Machine-learning estimates, not calculations

ML-r2SCAN+rVV10 gives R-3c TeO3(10-11) on P63/mmc Na3P(10-10) a work of separation W_sep of 2.36 J/m².
ML-r2SCAN+rVV10 gives MnPt(001)/NaRhO2(10-14) (remark: this method failed a lab check: work of separation) a work of separation W_sep of 2.78 J/m².
ML-r2SCAN+rVV10 gives TaSi2(10-11)/TaNi3(010) a work of separation W_sep of 5.29 J/m².
ML-r2SCAN+rVV10 predicts that TaN(11-20) (P-6m2)/Ba2HfS4(001) (remark: this method failed a lab check: work of separation) has a work of separation W_sep of 1.93 J/m².
ML-r2SCAN+rVV10 gives Fd-3m Gd2Sn2O7(110) on F-43m AlP(110) a work of separation W_sep of 1.3 J/m².
ML-r2SCAN+rVV10 predicts that TiSi2(010) (Fddd)/HfS2(0001) (remark: this method failed a lab check: work of separation) has a work of separation W_sep of 0.54 J/m².
ML-r2SCAN+rVV10 gives Dy(10-11)/PrHg(110) a work of separation W_sep of 1.95 J/m².
ML-r2SCAN+rVV10 predicts that BaCu2Se2(001)/CuAlS2(110) has a work of separation W_sep of 0.86 J/m².
ML-r2SCAN+rVV10 gives Pd7Se4(010)/BaI2(101) (remark: this method failed a lab check: work of separation) a work of separation W_sep of 0.83 J/m².
ML-r2SCAN+rVV10 predicts that Bi(01-12)/Rh(111) has a work of separation W_sep of 2.58 J/m².
ML-r2SCAN+rVV10 predicts that Pm-3m PrHg(100) on Cmc21 K2Se3(010) (remark: this method failed a lab check: work of separation) has a work of separation W_sep of 2.75 J/m².
ML-r2SCAN+rVV10 predicts that TiO2(112) (I41/amd)/CuBSe2(101) has a work of separation W_sep of 0.49 J/m².
ML-r2SCAN+rVV10 gives Fm-3m NiSi2(111) on Pm-3m NbIr3(100) a work of separation W_sep of 4.56 J/m².
ML-r2SCAN+rVV10 gives Tm(10-11)/RuAs2(001) (remark: this method failed a lab check: work of separation) a work of separation W_sep of 3.82 J/m².
ML-r2SCAN+rVV10 gives Ag5SbS4(110)/cubic C(111) a work of separation W_sep of 1.99 J/m².
ML-r2SCAN+rVV10 gives Na(110) on Sc-ended ScB2(11−21) (aluminium diboride structure) (remark: this method has passed no lab check, and failed one on pairs that react) a work of separation W_sep of 0.78 J/m².
ML-r2SCAN+rVV10 gives LuIr2(110)/Pd(110) a work of separation W_sep of 4.04 J/m².
ML-r2SCAN+rVV10 gives caesium chloride-structured RuSi(110) with a Re(0001) overlayer (remark: this method has passed no lab check, and failed one on pairs that react) a work of separation W_sep of 4.68 J/m².
ML-r2SCAN+rVV10 predicts that ScPt(111)/Pt2Si(101) has a work of separation W_sep of 2.92 J/m².
ML-r2SCAN+rVV10 gives P63/mmc Co(10-10) on Fm-3m Rh(110) a work of separation W_sep of 3.94 J/m².
ML-r2SCAN+rVV10 predicts that Ta(110)/CaZrO3(100) (remark: this method failed a lab check: work of separation) has a work of separation W_sep of 2.25 J/m².
ML-r2SCAN+rVV10 predicts that Fe(110)/CuInS2(110) (remark: this method failed a lab check: work of separation) has a work of separation W_sep of 1.87 J/m².
ML-r2SCAN+rVV10 gives FeNi3(100)/SrSn(010) a work of separation W_sep of 1.75 J/m².
ML-r2SCAN+rVV10 gives TiRu(111)/Cu3Al(001) a work of separation W_sep of 3.79 J/m².